Machine-learning estimates, not calculations

formula & case & functional & remark & result \\
\hline
zircon-type ZrSiO4 & La on Zr's site next to Na on Zr's site & surrogate HSE06 & - & binding energy (positive if they attract) (La_Zr(0) + Na_Zr(0) → La_Zr–Na_Zr(0)) 0.64 eV \\
crystalline InGaZnO4, with Ga and Zn ordered in rows & complex of Ca in place of one Ga atom and a Ti atom occupying a Ga site & surrogate HSE06 & shallow levels aren't counted & energy of the +1/0 transition above the valence band top 0.23 eV \\
rutile SnO2 & As_Sn-B_Sn complex & ML-estimated HSE06 & - & neutral binding energy 2.58 eV \\
zinc-blende GaAs & complex of a S_As substitution and an iron atom at an interstitial site & surrogate HSE06 & shallow levels aren't counted & +2/+1 ionization level above the VBM 0.32 eV \\